Machine-learning estimates, not calculations

When substitutional fluorine on the oxygen sublattice next to lanthanum replacing a hafnium atom in monoclinic HfO2 (P21/c) is calculated with estimated HSE06 (remark: shallow levels aren't counted), the thermodynamic +2/+1 level above the valence band is 0.2 eV.